Estimated by a model fitted to DFT

- Fd-3m LaPt2(100) on P63/mmc Ti(10-10): estimated r2SCAN+rVV10 ideal work of separation 3.78 J/m^2
- Fm-3m TmN(100) on F-43m InSb(100): estimated r2SCAN+rVV10 ideal work of separation 0.75 J/m^2
- ZrCl$_2$ (0001)/SiO$_2$ (101) (P4$_1$2$_1$2) junction: estimated r2SCAN+rVV10 ideal work of separation 0.36 J/m^2
- FePt (100)/AgCl (100) junction: estimated r2SCAN+rVV10 (remark: this method failed a lab check: work of separation) ideal work of separation 1.49 J/m^2
- Cu$_6$Sn$_5$ (001)/ZrH$_2$ (101) junction: estimated r2SCAN+rVV10 ideal work of separation 1.83 J/m^2
- Pt$_2$Ge (10$\bar{1}$0)/rock-salt NbN (100) junction: estimated r2SCAN+rVV10 ideal work of separation 2.39 J/m^2
- Cmcm YSi(010) on I-42d CuInS2(103): estimated r2SCAN+rVV10 (remark: this method failed a lab check: work of separation) ideal work of separation 2.06 J/m^2
- VB (010)/PbTe (100) junction: estimated r2SCAN+rVV10 (remark: this method failed a lab check: work of separation) ideal work of separation 2.5 J/m^2
- Al (111)/Nb$_3$Sn (110) junction: estimated r2SCAN+rVV10 ideal work of separation 4.34 J/m^2
- CsH (100)/RbF (100) junction: estimated r2SCAN+rVV10 ideal work of separation 0.16 J/m^2
- Hf (10$\bar{1}$1)/NbIr (100) junction: estimated r2SCAN+rVV10 ideal work of separation 5.8 J/m^2
- In$_4$Sn$_3$O$_{12}$ (100)/Ar (110) junction: estimated r2SCAN+rVV10 ideal work of separation 0.17 J/m^2
- HfO$_2$ (011) (Pbca)/SrZnO$_2$ (100) junction: estimated r2SCAN+rVV10 ideal work of separation 1.36 J/m^2
- P63/mmc Cr2AlC(10-10) on P6/mmm TaB2(10-11): estimated r2SCAN+rVV10 ideal work of separation 2 J/m^2
- NbRu (101)/Ag$_2$GeO$_3$ (001) junction: estimated r2SCAN+rVV10 (remark: this method failed a lab check: work of separation) ideal work of separation 3.18 J/m^2
- Ti3Ge(110) grown on BaSnF6(10-10): estimated r2SCAN+rVV10 (remark: this method failed a lab check: work of separation) ideal work of separation 1.92 J/m^2